Neural-network predictions for real and hypothetical materials:

With ML-r2SCAN, we obtain for MgGa2B28 (P1) a mean electron effective mass of 0.75 electron masses. With ML-r2SCAN+rVV10, we obtain for GaRuTeO6 (P42nm) a mean electron effective mass of 1.76 electron masses. Calculations on RbNpCl₆ (R3̄m) with ML-r2SCAN+rVV10 yield a mean electron effective mass of 7.5 electron masses. Calculations on Sr₂MgAsN (Imma) with ML-r2SCAN+rVV10 yield a mean electron effective mass of 0.29 electron masses. Calculations on La₃ThO₆I (Cmcm) with ML-r2SCAN yield a mean electron effective mass of 1.15 electron masses. With ML-r2SCAN+rVV10, we obtain for Mg2CdTe3 (F-43m) a mean electron effective mass of 0.178 electron masses. With ML-r2SCAN+rVV10, we obtain for ordered Ga₀.₂Al₀.₈As (R3m) a mean electron effective mass of 0.268 electron masses. With ML-r2SCAN+rVV10, we obtain for CsZnScSe₃ (Cmcm) a mean electron effective mass of 0.96 electron masses. Calculations on BaBe(OH)₄ (I4₁/acd) with ML-r2SCAN yield a mean electron effective mass of 0.50 electron masses. With ML-r2SCAN+rVV10, we obtain for KSbSeS (P1̄) a mean electron effective mass of 0.55 electron masses. Calculations on Ni₃₇Os₂O₄₀ (P1̄) with ML-r2SCAN+U yield a mean electron effective mass of 7.1 electron masses. Calculations on CsTb₂Ag₃Te₅ (Cmcm) with ML-r2SCAN+rVV10 yield a mean electron effective mass of 0.54 electron masses.